ML-r2SCAN+rVV10 gives amorphous Si36La35Co29 oxynitride with 47% N (remark: a learned potential made the glass) a dens. of 5.09 g cm⁻³.